Machine-learning estimates, not calculations

hafnium oxide in Pca21, no. 29, Sc_Hf–K_i complex / ML-estimated HSE06 (remark: shallow levels aren't counted) / (0/2-) level relative to the valence band maximum: 5.83 eV
4H-SiC in P63mc, Mn on C's site next to P on C's site / ML-predicted HSE06 / pair binding energy (positive means attraction) for Fermi level at the conduction band minimum: 0.39 eV
β-gallium oxide, B_Ga–Fe_Ga complex / ML-estimated HSE06 / pair binding energy (positive means attraction) for neutral defects: 0.08 eV
c-silicon, Na_i–Si_i complex / surrogate HSE06 (remark: shallow levels aren't counted) / (3+/1+) level relative to the valence band maximum: 0.16 eV
monoclinic ZrO2 in P21/c, Sr on Zr's site next to a vacancy of Zr / ML-HSE06 (remark: shallow levels aren't counted) / (4-/6-) level's depth below the conduction band minimum: 2.42 eV
B4 zinc oxide, Ag_Zn–Zr_Zn complex / estimated HSE06 (remark: shallow levels aren't counted) / (2+/1+) level relative to the valence band maximum: 0.33 eV
zinc-blende gallium arsenide, Te_As–K_i complex / ML-HSE06 / pair binding energy (positive means attraction) for Fermi level at the valence band maximum: -0.33 eV
alpha-quartz SiO2 in P3221, N on O's site next to Te on O's site / surrogate HSE06 / pair binding energy (positive means attraction) for N_O (q = -1) + Te_O (q = 0) ⇌ (N_O-Te_O) (q = -1): 0.37 eV
IGZO in P2/m, no. 10, P_O–Ta_Zn complex, ordered alloy / estimated HSE06 / pair binding energy (positive means attraction) for P_O (q = -1) + Ta_Zn (q = +3) ⇌ (P_O-Ta_Zn) (q = +2): 1.56 eV
hexagonal lanthanum oxide, Mg_La–N_O complex / ML-estimated HSE06 / pair binding energy (positive means attraction) for Mg_La (q = -1) + N_O (q = +4) ⇌ (Mg_La-N_O) (q = +3): 1.8 eV
wurtzite aluminum nitride, P_i diffusion, singly positive / ML-estimated HSE06 / migration barrier: 1.29 eV
θ-alumina, C_i diffusion, net charge +4 / ML-predicted r2SCAN / migration barrier: 1.71 eV
HfSiO4 in I41/amd, Br on O's site next to a vacancy of Hf / ML-HSE06 (remark: shallow levels aren't counted) / (0/1-) level relative to the valence band maximum: 1.65 eV
HfZrO4 in Pc, In on Zr's site next to Sc on Hf's site, an ordered alloy / ML-estimated HSE06 / pair binding energy (positive means attraction) for In_Zr (q = +1) + Sc_Hf (q = +1) ⇌ (In_Zr-Sc_Hf) (q = +2): 0.73 eV
hexagonal boron nitride, B_N–F_i complex / ML-HSE06 (remark: shallow levels aren't counted) / (2+/1+) level relative to the valence band maximum: 0.17 eV
cubic indium oxide, Be_In–Ti_In complex / estimated HSE06 / pair binding energy (positive means attraction) for neutral defects: 1.94 eV
β-Si3N4 in P63/m, Al on Si's site next to S on N's site / estimated HSE06 / pair binding energy (positive means attraction) for Fermi level at the valence band maximum: 0.43 eV
periclase (magnesium oxide), C_O–P_Mg complex / ML-predicted HSE06 (remark: shallow levels aren't counted) / (5+/3+) level relative to the valence band maximum: 1.25 eV